Estimates, from a fitted model

Columns: ML-estimated highest optical mode frequency [cm⁻¹]; ML-estimated Young's modulus E [GPa]
indium lithium phosphide InLi3P2 [P2_1/c], 392, 89
yttrium silicide Y4Si3 [I-43d], 322, 116
Be2O, 877, 254
Sr2NO4 [I4/mmm], 1171, 88
TiGeO4, 859, 262
yttrium osmium cobalt oxide Y2OsCoO6, 659, 160
niobium cobalt selenide NbCoSe4, 311, 67
dysprosium chromium oxide Dy2CrO6, 892, 128
CsMgF3 (cesium magnesium fluoride), 460, 65
calcium magnesium molybdenum oxide Ca2MgMoO6, 803, 196
sodium neodymium bromide Na3Nd2Br9, 193, 22.5
cesium carbide CsC, 1692, 15.2
BOBr, 1646, 20.4
RbNaSO4, 1174, 46.6
iron chromium neodymium oxide Fe0.994Cr1.01Nd0.003O4.991, 966, 72
terbium zinc oxide TbZn2O4, 677, 146
Na3PO4 (tribasic sodium phosphate), 1090, 71
zirconium telluride Zr3Te5, 223, 70
dysprosium platinum chloride Dy2PtCl6, 344, 36.0
calcium magnesium fluoride Ca0.99Mg0.01F2, 345, 105
GdN3O9, 1601, 34.9
potassium niobium bismuth oxide KNbBi2O6, 816, 84
praseodymium iron oxide Pr3FeO6, 641, 141
K2NaSc0.99Fe0.01Br6, 244, 22.9